# Predictions of a model fitted to DFT for possibly hypothetical materials (not calculations)

[ML-r2SCAN+rVV10] Cd₃Se₂Te in No. 156, (101̄1) face: surface formation energy = 0.48 J m-2
[ML-r²SCAN] AlBNb in No. 63, (001) face: surface formation energy = 2.12 J m-2
[ML-r2SCAN+rVV10] Mo₁₆O₈₇TeV₁₆ in No. 8, (111̄) face: surface formation energy = 0.50 J m-2
[ML-r²SCAN] BiLu₂O₆Y in No. 62, (112) face: surface formation energy = 1.03 J m-2
[ML-r²SCAN] AgNb₄Si in No. 124, (210) face: surface formation energy = 2.27 J m-2
[ML-r²SCAN] Pt₉ZnZr₂ in No. 123, (211) face: surface formation energy = 2.09 J m-2
[ML-r2SCAN+rVV10] C₇H₄OBr₂ in No. 5, (311̄) face: surface formation energy = 0.14 J m-2
[ML-r2SCAN+rVV10] BeGeNa₂Se₄ in No. 15, (111) face: surface formation energy = 0.39 J m-2
[ML-r2SCAN+rVV10] Mn₃N₂ in No. 167, (112̄3) face: surface formation energy = 1.62 J m-2
[ML-r²SCAN] BaCa₃Pt in No. 31, (001) face: surface formation energy = 0.43 J m-2
[ML-r2SCAN+rVV10] ordered Hg₀.₅Zn₀.₅Te in No. 55, (601) face: surface formation energy = 0.29 J m-2
[ML-r²SCAN] CoGe₂Mg₂Ni in No. 72, (112) face: surface formation energy = 1.14 J m-2
[ML-r²SCAN] CeV₂W in No. 225, (100) face: surface formation energy = 1.40 J m-2
[ML-r2SCAN+rVV10] Ag₂P₃Rh₆Ti₃Zn₄ in No. 107, (100) face: surface formation energy = 1.75 J m-2
[ML-r²SCAN] RbHg3Cd3CSi3S12 in R3, (0001) surface: surface formation energy = 0.17 J m-2
[ML-r²SCAN] InNi₄Si in No. 26, (010) face: surface formation energy = 1.67 J m-2
[ML-r²SCAN] Ta3NbNi10Ge2 in P4/mmm, (112) surface: surface formation energy = 1.97 J m-2
[ML-PBEsol] USn2 in Cmmm, (021) surface: surface formation energy = 1.09 J m-2
[ML-r²SCAN] Br₈PbTl₆ in No. 225, (210) face: surface formation energy = 0.13 J m-2
[ML-r2SCAN+rVV10] In₅S₂Te₅ in No. 189, (0001) face: surface formation energy = 0.17 J m-2
[ML-r²SCAN] AgAl₄Fe₃ in No. 139, (100) face: surface formation energy = 1.51 J m-2
[ML-r²SCAN] Co₈NbZr₃ in No. 160, (112̄3) face: surface formation energy = 2.46 J m-2
[ML-r²SCAN] ScIn4N5 in R3m, (11-23) surface: surface formation energy = 1.70 J m-2
[ML-r²SCAN] AuLa₄Mn₁₂ in No. 229, (100) face: surface formation energy = 1.15 J m-2
[ML-r²SCAN] Co₂FeMo₃N in No. 122, (101) face: surface formation energy = 2.68 J m-2
[ML-r²SCAN] Ca₂HfN in No. 20, (201) face: surface formation energy = 0.84 J m-2
[ML-r²SCAN] CaCu₃Mn₄O₁₂ in No. 204, (310) face: surface formation energy = 1.54 J m-2
[ML-r²SCAN] BeMg₃O₄ in No. 221, (100) face: surface formation energy = 0.97 J m-2
[ML-r²SCAN] Al₃As₃InS in No. 31, (120) face: surface formation energy = 0.54 J m-2
[ML-r²SCAN] As₂PtSr₂ in No. 12, (201̄) face: surface formation energy = 0.54 J m-2
[ML-r2SCAN+rVV10] BiHf₄P₂Sb in No. 187, (112̄4) face: surface formation energy = 1.52 J m-2
[ML-r²SCAN] Ge₄Pt₅ in No. 14, (001) face: surface formation energy = 1.12 J m-2